Surrogate-model predictions

Pnma Ir2Si(001) on Pm-3m HoMg(100)
functional: ML-r2SCAN+rVV10
work of separation per unit area: 4.1 J/m²